Machine-learning estimates, not calculations

[ML-estimated r2SCAN+rVV10] P63/mmc Re(10-10) on P-3m1 Er2O2Se(01-11) (remark: this method failed a lab check: work of separation): work of separation per unit area = 1.5 J/m2
[ML-estimated r2SCAN+rVV10] SrO₂ (001) grown on Cu₃VSe₄ (100): work of separation per unit area = 0.6 J/m2
[ML-estimated r2SCAN+rVV10] ThIr₅ (0001) grown on TiH₂ (101): work of separation per unit area = 4.4 J/m2
[ML-estimated r2SCAN+rVV10] LaCuO₃ (112̄0) grown on Ta (110): work of separation per unit area = 5.9 J/m2
[ML-estimated r2SCAN+rVV10] InAs (110) grown on Ba₂ZrO₄ (110): work of separation per unit area = 0.6 J/m2
[ML-estimated r2SCAN+rVV10] LaZn (110) grown on CaNb₂O₆ (010) (remark: this method failed a lab check: work of separation): work of separation per unit area = 1.8 J/m2
[ML-estimated r2SCAN+rVV10] TiN(001) on Ni2Si(100) (Co2Si structure) (remark: this method has passed no lab check, and failed one on pairs that react): interface separation energy = 2.1 J/m2
[ML-estimated r2SCAN+rVV10] Ac (111) grown on GaAs (111)B (remark: this method failed a lab check: work of separation): work of separation per unit area = 2.2 J/m2
[ML-estimated r2SCAN+rVV10] Al (111) grown on Li₃P (101̄0) (remark: this method failed a lab check: work of separation): work of separation per unit area = 0.7 J/m2
[ML-estimated r2SCAN+rVV10] Ir(111) on CoSi(001) (FeSi structure) (remark: this method has passed no lab check, and failed one on pairs that react): interface separation energy = 4.1 J/m2
[ML-estimated r2SCAN+rVV10] Mg (101̄0) grown on NiTe₂ (0001): work of separation per unit area = 1.1 J/m2
[ML-estimated r2SCAN+rVV10] NbFeSb (110) grown on LaInO₃ (100): work of separation per unit area = 2.2 J/m2
[ML-estimated r2SCAN+rVV10] AuZn (100) grown on Mo (111): work of separation per unit area = 3.7 J/m2
[ML-estimated r2SCAN+rVV10] I4/mcm Zr2Ni(110) on P63/mmc Ru(0001): work of separation per unit area = 4.9 J/m2
[ML-estimated r2SCAN+rVV10] Au (111) grown on body-centered cubic W (110): work of separation per unit area = 4.1 J/m2
[ML-estimated r2SCAN+rVV10] LuRh₂ (111) grown on VRh₃ (111): work of separation per unit area = 4.7 J/m2